A fitted model's guesses for known or invented materials:

Compound, Functional, Remark, Result
"GaAs/InAlAs (In content 50%) heterostructure, (001) orientation, at the in-plane lattice constant of GaAs", ML-HSE06 with spin–orbit coupling, this method failed a lab check, valence band step from In0.5Al0.5As to GaAs 0.11 eV
"AlAs/SiGe (Ge content 75%) heterostructure, (001) orientation, at the in-plane lattice constant of Ge", ML-HSE06 with spin–orbit coupling, this method failed a lab check, valence band step from Si0.25Ge0.75 to AlAs -1.03 eV
"InGaSb (In content 18.75%)/Al0.25Ga0.75As0.1875Sb0.8125 heterostructure, (001) orientation, at the in-plane lattice constant of GaSb", ML-HSE06 with spin–orbit coupling, this method failed a lab check, valence band step from Al0.25Ga0.75As0.1875Sb0.8125 to In0.1875Ga0.8125Sb 0.21 eV
"SiGe (Ge content 65.625%)/SiSn (Sn content 12.5%) heterostructure, (001) orientation, at the in-plane lattice constant of Si", ML-HSE06 with spin–orbit coupling, this method failed a lab check, valence band step from Si0.875Sn0.125 to Si0.34375Ge0.65625 0.19 eV
In0.6875Ga0.3125As/In0.5Al0.0625Ga0.4375As on InP(001), ML-HSE06 with spin–orbit coupling, this method failed a lab check, valence band step from In0.5Al0.0625Ga0.4375As to In0.6875Ga0.3125As 0.08 eV
In0.9375Al0.0625As0.875Sb0.125/ZnTe on InAs(001), ML-HSE06 with spin–orbit coupling, this method failed a lab check, valence band step from ZnTe to In0.9375Al0.0625As0.875Sb0.125 0.21 eV
"ZnCdSe (Zn content 68.75%)/Zn0.75Cd0.25S0.625Se0.375 heterostructure, (110) orientation, at the in-plane lattice constant of AlAs0.5625Sb0.4375", ML-HSE06 with spin–orbit coupling, this method failed a lab check, valence band step from Zn0.75Cd0.25S0.625Se0.375 to Zn0.6875Cd0.3125Se 0.16 eV
In0.75Ga0.25As/In0.5625Al0.4375As on GaSb(001), ML-HSE06 with spin–orbit coupling, this method failed a lab check, valence band step from In0.5625Al0.4375As to In0.75Ga0.25As 0.17 eV